Estimates for ideal, clean interfaces

Formula, Functional, Remark, Work of separation [J/m²]
Pm3̄m PdCu₃ (100)/Pm3̄m SrMg (100) junction, ML-r2SCAN+rVV10, -, 2.58
AgMg (110) on a Ta-terminated TaN (101̄1) (tungsten carbide structure) substrate, ML-r2SCAN+rVV10, "this method has passed no lab check, and failed one on pairs that react", 2.77
Pmn2₁ Cu₂CdSiS₄ (010)/Pmn2₁ Cu₂ZnSiS₄ (010) junction, ML-r2SCAN+rVV10, -, 0.84
Fm3̄m TiN (100)/Cmcm CaPtO₃ (011) junction, ML-r2SCAN+rVV10, this method failed a lab check: work of separation, 2.85